Approximate values: calculated results with some random noise added.

For a system consisting of Bi in place of As at the interface of In0.5Al0.5As on In0.5Ga0.5As(001) (1.44×10¹⁴ per cm²), the approximate r2SCAN meta-GGA energy relative to the main interface site (in place of As, in the interior of In0.5Al0.5As) is about 0.16 eV.
The electron barrier from the first layer into the second for the interface of SiGe (Ge fraction 0.71875) with SiGe (Ge fraction 0.1875) grown on Si0.75Ge0.25(001), according to approximate HSE06 with spin–orbit coupling, is about -0.04 eV.
Approximate HSE06 hybrid DFT | the Mn(Ga)–N(i) pair in GaN | transition level above valence band (+1/0) | about 1.42 eV
The transition level above valence band (0/-1) for C on Si's site next to interstitial H in 4H-SiC (P63mc), according to approximate r2SCAN meta-GGA, is 2.79 eV.
The table lists the approximate HSE06 hybrid DFT binding energy (positive if they attract) (between neutral defects) for the C(O)–F(O) pair in ferroelectric orthorhombic HfO2 as 2.92 eV.
